Surrogate-model predictions

At the ML-r2SCAN+rVV10 level, the P63/mmc Hf(0001)/Pm-3m SrZrO3(110) interface (remark: this method failed a lab check: work of separation) shows an interface separation energy of 2.44 J m⁻².
According to ML-r2SCAN+rVV10, the Fm-3m Pt(111)/P42/mnm TaO2(110) interface has an interface separation energy of 2.32 J m⁻².
At the ML-r2SCAN+rVV10 level, the Fm-3m Co2MnGe(110)/Pnma SrNbO3(100) interface shows an interface separation energy of 2.73 J m⁻².
At the ML-r2SCAN+rVV10 level, the C2/m TaSb2(001)/P63/mmc GaSe(0001) interface (remark: this method failed a lab check: work of separation) shows an interface separation energy of 0.74 J m⁻².
At the ML-r2SCAN+rVV10 level, Fm-3m Pt(111) on F-43m InAs(111)A (remark: this method failed a lab check: work of separation) shows an interface separation energy of 2.72 J m⁻².
According to ML-r2SCAN+rVV10, the P63/mmc V2AlC(0001)/P63mc PbI2(0001) interface (remark: this method failed a lab check: work of separation) has an interface separation energy of 1.25 J m⁻².
At the ML-r2SCAN+rVV10 level, the Pm-3m BaZrO3(100)/I4/mmm Ba2ZrO4(001) interface shows an interface separation energy of 2.73 J m⁻².
According to ML-r2SCAN+rVV10, the P4/mbm Ta3B2(110)/Im-3m Na(110) interface has an interface separation energy of 1.56 J m⁻².
According to ML-r2SCAN+rVV10, Fm-3m Cs2SnCl6(100) on P-1 HfZrO4(001) [baddeleyite (001)] has an interface separation energy of 0.33 J m⁻².
At the ML-r2SCAN+rVV10 level, R-3m LiPb(11-20) on Pm-3m BaZrO3(110) (remark: this method failed a lab check: work of separation) shows an interface separation energy of 0.96 J m⁻².
At the ML-r2SCAN+rVV10 level, the P21/c TaON(11-1)/Pnma SrZnO2(101) interface shows an interface separation energy of 1.44 J m⁻².
According to ML-r2SCAN+rVV10, Zr(0001)/TaN-terminated TaN(10−11) (tungsten carbide structure) (remark: this method has passed no lab check, and failed one on pairs that react) has a work of interfacial separation per unit area of 4.55 J m⁻².
According to ML-r2SCAN+rVV10, the R3m NiS(10-11)/P212121 BaGeO3(001) interface (remark: this method failed a lab check: work of separation) has an interface separation energy of 0.84 J m⁻².
At the ML-r2SCAN+rVV10 level, K(110)/B-terminated ReB2(0001) (rhenium diboride type) (remark: this method has passed no lab check, and failed one on pairs that react) shows a work of interfacial separation per unit area of 1.32 J m⁻².
At the ML-r2SCAN+rVV10 level, the Pm-3m Fe4N(100)/R-3c AlF3(11-20) interface (remark: this method failed a lab check: work of separation) shows an interface separation energy of 0.93 J m⁻².
At the ML-r2SCAN+rVV10 level, Fm-3m ZrB12(100) on P42/n Nb3Si(100) shows an interface separation energy of 4.24 J m⁻².
According to ML-r2SCAN+rVV10, the P-4m2 AlInAs2(001) [zincblende (100)]/F-43m CdS(100) interface has an interface separation energy of 1.76 J m⁻².
At the ML-r2SCAN+rVV10 level, the Fm-3m Cu(100)/Pm-3m KHgF3(100) interface (remark: this method failed a lab check: work of separation) shows an interface separation energy of 2.35 J m⁻².
At the ML-r2SCAN+rVV10 level, the Fm-3m PtSn2(110)/Fm-3m Au(111) interface shows an interface separation energy of 1.72 J m⁻².
At the ML-r2SCAN+rVV10 level, Fm-3m LaP(100) on Fm-3m Rb2PtCl6(100) shows an interface separation energy of 0.23 J m⁻².
According to ML-r2SCAN+rVV10, the P63/mmc V2AlC(10-10)/P6/mmm NdGa2(10-12) interface has an interface separation energy of 2.14 J m⁻².
According to ML-r2SCAN+rVV10, the Fm-3m Ag(100)/Fd-3m LaPt2(100) interface has an interface separation energy of 2.46 J m⁻².
According to ML-r2SCAN+rVV10, the Im-3m Ta(111)/F-43m BeTe(111)A interface (remark: this method failed a lab check: work of separation) has an interface separation energy of 3.14 J m⁻².
According to ML-r2SCAN+rVV10, the Fm-3m Pd(100)/P-4m2 Si3Ge(210) [diamond structure (310)] interface (remark: this method failed a lab check: work of separation) has an interface separation energy of 4.09 J m⁻².